Neither calculated nor measured, every value below is a machine-learned model's estimate of what the named method would find. Some random noise has been added.

In ML-DFT-HSE06, the binding energy E$_{b}$ for neutral pair from neutral constituents (positive means attraction) associated with $\mathrm{Ca_{Si}}$-$\mathrm{Cu_{Si}}$ in diamond cubic Si is 2.3 eV.
Within the ML-DFT-r2SCAN approximation, the energy of segregation (dopant at the optimal interface site minus dopant in the semiconductor) for substitutional Se on the Si site where molybdenum (bcc) meets SiGe(100) (remark: an idealized interface) takes the value -2.08 eV.
ML-DFT-HSE06 predicts the E_b (neutral pair from neutral constituents, > 0 is attractive) for Hf on Mo's site next to interstitial O in 2H-MoS2 (P63/mmc) to be 0.8 eV.
Our ML-DFT-r2SCAN estimate of the relaxed work of separation (impurity left on the energetically preferred surface) for cobalt aluminide (110) bonded to magnesium oxide (001) with 0.60 ML of O in between (remark: not checked against measurements) is 1.3 J/m².
Within ML-DFT-HSE06, the E_bind (neutral pair from neutral constituents, > 0 is attractive) for Mn_i-Li_i in zinc-blende BN comes to 1.58 eV.
Modelling iridium(001) deposited over a sheet density of 5.1e14 O atoms per cm² on rhenium trioxide (110) (remark: this method has passed no lab check, and failed one on pairs that react) with ML-r2SCAN+rVV10, one finds that the film-substrate work of separation (including relaxation, with the impurity remaining on the surface where it is more stable) is about 2.1 J/m².
The entry for Ru on Hf's site next to interstitial Au in HfSiO4 (I41/amd) records the ML-DFT-HSE06 pair binding energy (> 0 is attractive) for neutral pair from neutral constituents as about 2.5 eV.
For the titanium nitride (001)/TiSi-terminated pentatitanium trisilicide (0001) interface after the addition of O at a coverage of 2/3 ML (remark: this method has passed no lab check, and failed one on pairs that react), the relaxed work of adhesion expected from ML-r2SCAN+rVV10 is about 1.27 J/m².
Result for Pd at an interstitial site at the interface between ScNi (relaxed from COD 1523178) and silicon(100) (remark: an idealized interface), ML-DFT-r2SCAN level, segregation energy (dopant energy at the best interface site minus that inside the semiconductor): -1.33 eV.
The ML-r2SCAN+rVV10 data give the relaxed separation energy per unit area for the interface between Al3Sc(111) and VSi-terminated trivanadium silicide (001) containing Mg at 6.9 atoms per nm² (remark: this method has passed no lab check, and failed one on pairs that react) as about 1.5 J/m².
The short answer is that the ML-r2SCAN+rVV10 relaxed work of separation for AgMg(110) on gallium nitride (10-10) with 0.67 ML of S between them (remark: this method failed its lab check) is about 0.81 J/m².
The ML-DFT-HSE06 value of the binding energy of the complex (neutral defects, positive = bound) for a Sc–Sr defect pair (Sc$_\text{i}$–Sr$_\text{Al}$) in θ-Al$_{2}$O$_{3}$ (C2/m, no. 12) is 6.91 eV.
For one Mn atom in an interstitial position at an interface site in the niobium disilicide (CrSi2 type)/germanium(110) stack (remark: an idealized interface), the dopant segregation energy (best interface site relative to the semiconductor interior, negative if the interface is preferred) at the ML-DFT-r2SCAN level of theory is -3.1 eV.
The E_bind (> 0 is attractive) for neutral pair from neutral constituents that ML-DFT-HSE06 assigns to F on Si's site next to Sn on Ge's site in zinc-blende SiGe (F-43m, an ordered alloy) is 1.09 eV.
Entry for the Mn_i defect at the interface of silicon(111) with an overlayer of rhodium (remark: an idealized interface): ML-DFT-r2SCAN bulk-to-interface transfer energy (dopant energy at the best interface site minus that in the semiconductor) = -3.3 eV.
